{"formula": "terbium indate", "sg": "Pnma, orthorhombic", "case": "at T = 300 K", "xc": "ML-r2SCAN+U", "volumetric heat capacity at constant volume [MJ/(m³ K)]": 2.63}
{"formula": "VSiF6", "sg": "P-1", "case": "at 300 K", "xc": "ML-r2SCAN+U", "volumetric heat capacity at constant volume [MJ/(m³ K)]": 2.67}
{"formula": "LaCrN3", "sg": "R3c", "case": "at 300 K", "xc": "ML-r2SCAN", "volumetric heat capacity at constant volume [MJ/(m³ K)]": 2.63}
{"formula": "SnAuO₃", "sg": "P1̄, triclinic", "case": "at T = 300 K", "xc": "ML-r2SCAN+rVV10", "volumetric heat capacity at constant volume [MJ/(m³ K)]": 2.44}
{"formula": "ScGaNd₂O₆", "sg": "R3̄, rhombohedral", "case": "at T = 300 K", "xc": "ML-r2SCAN", "volumetric heat capacity at constant volume [MJ/(m³ K)]": 2.70}
{"formula": "CaGe₂O₅", "sg": "P1̄, triclinic", "case": "at T = 300 K", "xc": "ML-r2SCAN", "volumetric heat capacity at constant volume [MJ/(m³ K)]": 2.68}
{"formula": "V2Se5", "sg": "Pmmn", "case": "at 300 K", "xc": "ML-r2SCAN", "volumetric heat capacity at constant volume [MJ/(m³ K)]": 1.74}
{"formula": "gadolinium oxyselenide", "sg": "P3̄m1, trigonal", "case": "at T = 300 K", "xc": "ML-r2SCAN", "volumetric heat capacity at constant volume [MJ/(m³ K)]": 2.01}
{"formula": "CsGeON", "sg": "R32, rhombohedral", "case": "at T = 300 K", "xc": "ML-r2SCAN", "volumetric heat capacity at constant volume [MJ/(m³ K)]": 1.67}
{"formula": "CdZn₂Te₂S", "sg": "Cmc2₁, orthorhombic", "case": "at T = 300 K", "xc": "ML-r2SCAN+rVV10", "volumetric heat capacity at constant volume [MJ/(m³ K)]": 1.46}
{"formula": "SnLi₂SiTe₄", "sg": "I4̄2m, tetragonal", "case": "at T = 300 K", "xc": "ML-r2SCAN", "volumetric heat capacity at constant volume [MJ/(m³ K)]": 1.27}
{"formula": "Cs4MnSbP15", "sg": "C2/c", "case": "at 300 K", "xc": "ML-r2SCAN+rVV10", "volumetric heat capacity at constant volume [MJ/(m³ K)]": 1.27}
{"formula": "TlHC3O2", "sg": "P21/c", "case": "at 300 K", "xc": "ML-r2SCAN", "volumetric heat capacity at constant volume [MJ/(m³ K)]": 1.72}
{"formula": "Ga₂Al₂Sb₃P", "sg": "I4̄2m, tetragonal", "case": "at T = 300 K", "xc": "ML-r2SCAN+rVV10", "volumetric heat capacity at constant volume [MJ/(m³ K)]": 1.43}
{"formula": "CrGaSe₃", "sg": "Pnma, orthorhombic", "case": "at T = 300 K", "xc": "ML-r2SCAN", "volumetric heat capacity at constant volume [MJ/(m³ K)]": 1.61}
{"formula": "Sc3WN5", "sg": "C2/c", "case": "at 300 K", "xc": "ML-r2SCAN", "volumetric heat capacity at constant volume [MJ/(m³ K)]": 2.48}
{"formula": "lutetium cobalt oxide", "sg": "Pnma, orthorhombic", "case": "at T = 300 K", "xc": "ML-r2SCAN+U", "volumetric heat capacity at constant volume [MJ/(m³ K)]": 3.08}
{"formula": "gadolinium(III) sulfide", "sg": "Pnma, orthorhombic", "case": "at T = 300 K", "xc": "ML-r2SCAN", "volumetric heat capacity at constant volume [MJ/(m³ K)]": 1.73}
{"formula": "NaLa(SeO4)2", "sg": "P-1", "case": "at 300 K", "xc": "ML-r2SCAN", "volumetric heat capacity at constant volume [MJ/(m³ K)]": 2.23}
{"formula": "C₁₆H₁₆N₄O₄", "sg": "P1̄, triclinic", "case": "at T = 300 K", "xc": "ML-r2SCAN+rVV10", "volumetric heat capacity at constant volume [MJ/(m³ K)]": 1.83}
{"formula": "Sr3CoMoO6", "sg": "C2/c", "case": "at 300 K", "xc": "ML-r2SCAN+U", "volumetric heat capacity at constant volume [MJ/(m³ K)]": 2.50}
{"formula": "V₄Ga₂S₇", "sg": "P1, triclinic", "case": "at T = 300 K", "xc": "ML-r2SCAN", "volumetric heat capacity at constant volume [MJ/(m³ K)]": 1.96}
{"formula": "SiSnO3", "sg": "P21/m", "case": "at 300 K", "xc": "ML-r2SCAN+rVV10", "volumetric heat capacity at constant volume [MJ/(m³ K)]": 2.09}
{"formula": "SnNb₅Gd₆O₂₁", "sg": "P4mm, tetragonal", "case": "at T = 300 K", "xc": "ML-r2SCAN", "volumetric heat capacity at constant volume [MJ/(m³ K)]": 2.49}